Estimated by a model fitted to DFT

Crystal  Functional  Remark  Interfacial work of separation [J/m²]
tetragonal HfO<sub>2</sub>(100) on a tetragonal LiOH(001) substrate  ML-estimated r²SCAN+rVV10  -  0.87
monoclinic Ga<sub>4</sub>GeO<sub>8</sub>(20-1) on a SiC(110) [F-43m] substrate  ML-estimated r²SCAN+rVV10  -  1.56
P6/mmm ThNi2(10-11) on Fm-3m Al(100)  ML-estimated r²SCAN+rVV10  -  3.01
fcc Ni(100) on a cubic ScAs(100) substrate  ML-estimated r²SCAN+rVV10  -  2.82
I4/mcm V5Si3(110) on Im-3m Cr(110)  ML-estimated r²SCAN+rVV10  -  4.26
Pm-3n V3Sn(110) on Pm-3m LiTl(110)  ML-estimated r²SCAN+rVV10  -  2.48
Fe(110) bonded to Sr-terminated SrZrO<sub>3</sub>(101)  ML-estimated r²SCAN+rVV10  this method failed a lab check: a work of adhesion's change between two substrates  1.14
P63/mcm Sc5Si3(10-10) on I4mm BaSrTi2O6(100) [perovskite (110)]  ML-estimated r²SCAN+rVV10  this method failed a lab check: work of separation  2.55
P4/mmm FePt(001) on R3m NiS(02-21)  ML-estimated r²SCAN+rVV10  -  3.4
hexagonal CrSi<sub>2</sub>(10-10) on a cubic ScPdSb(100) substrate  ML-estimated r²SCAN+rVV10  -  2.74
TiAl(101) bonded to KBr(001)  ML-estimated r²SCAN+rVV10  this method failed a lab check: a work of adhesion's change between two substrates  0.49
B<sub>27</sub>-TiB(001) on a hexagonal VB<sub>2</sub>(10-12) substrate  ML-estimated r²SCAN+rVV10  -  6.52
cubic LiZn(100) on a fcc Ag(111) substrate  ML-estimated r²SCAN+rVV10  -  1.83
Ni(001) bonded to TiSi(110)  ML-estimated r²SCAN+rVV10  this method has passed no lab check, and failed one on pairs that react  4.45
orthorhombic Ag<sub>3</sub>Sn(001) on a cubic KCl(100) substrate  ML-estimated r²SCAN+rVV10  this method failed a lab check: work of separation  0.28
P63/mmc Co(10-11) on Pnma Sn2S3(001)  ML-estimated r²SCAN+rVV10  this method failed a lab check: work of separation  2.02